Rough figures, taken from calculations and perturbed at random.

Question: For B in place of Ge or Si at the interface of Si0.5Ge0.5 on Si(111) (1.95×10¹⁴ per cm²) (remark: the alloy is an ordered stand-in), what is the partition energy (inside Si0.5Ge0.5 less inside Si) in approximate r2SCAN? Answer: -0.32 eV.
For reference, the approximate HSE06 partition energy (inside Al0.5Ga0.5As less inside GaAs) for Bi_As at the Al₀.₅Ga₀.₅As/GaAs(001) interface (1.56×10¹⁴ cm⁻²) is 0.09 eV.
The partition energy (inside In0.25Ga0.75N less inside GaN) for As in place of N at the interface of In0.25Ga0.75N on GaN(0001) (2.85×10¹⁴ per cm²), according to approximate HSE06, is about -0.32 eV.
With approximate r2SCAN, the partition energy (inside In0.5Al0.5P less inside In0.5Ga0.5P) for H as an interstitial at the interface of In0.5Al0.5P on In0.5Ga0.5P(001) (1.55×10¹⁴ per cm²) is 0.14 eV.
The partition energy (inside Al0.5Ga0.5As less inside GaAs) obtained with approximate r2SCAN for Sb_As at the Al₀.₅Ga₀.₅As/GaAs(001) interface (1.56×10¹⁴ cm⁻²) is 0.09 eV.
Approximate HSE06 partition energy (inside Si0.75Ge0.25 less inside Si) for gallium occupying Ge or Si lattice sites at the interface of Si₀.₇₅Ge₀.₂₅ on (110)-oriented silicon (1.19×10¹⁴ cm⁻²) (remark: the alloy is an ordered stand-in): -0.22 eV.
We consider the Mn-on-Al or Mn-on-In substitutional defect at the interface of In₀.₅Al₀.₅As on (001) InP (1.43×10¹⁴ cm⁻²), for which the approximate r2SCAN partition energy (inside In0.5Al0.5As less inside InP) is about 0.11 eV.
We report the approximate HSE06 partition energy (inside Ge less inside Si0.25Ge0.75) for Pb in place of Ge or Si at the interface of Ge on Si0.25Ge0.75(001) (1.59×10¹⁴ per cm²) (remark: the alloy is an ordered stand-in) as about 0.1 eV.
The entry for substitutional Sc on the Al, Ga or In site at the In₀.₅Al₀.₅P/In₀.₅Ga₀.₅P(001) heterointerface (1.55×10¹⁴ cm⁻²) records the approximate HSE06 partition energy (inside In0.5Al0.5P less inside In0.5Ga0.5P) as 0.0 eV.
System: Sb_As at the Al₀.₅Ga₀.₅As/GaAs(001) interface (1.56×10¹⁴ cm⁻²); functional: approximate r2SCAN; partition energy (inside Al0.5Ga0.5As less inside GaAs): 0.1 eV.
Using approximate r2SCAN, we find that the partition energy (inside Si0.75Ge0.25 less inside Si) for Br_i at the Si₀.₇₅Ge₀.₂₅/Si(001) heterointerface (1.69×10¹⁴ cm⁻²) (remark: the alloy is an ordered stand-in) is about -0.3 eV.
At the approximate HSE06 level, the partition energy (inside Al0.25Ga0.75N less inside GaN) for F as an interstitial at the interface of Al0.25Ga0.75N on GaN(0001) (2.85×10¹⁴ per cm²) is 0.01 eV.
In the approximate r2SCAN description of Pb_Ge or Pb_Si at the Ge/Si(110) interface (1.59×10¹⁴ cm⁻²), the partition energy (inside Ge less inside Si) is -0.01 eV.
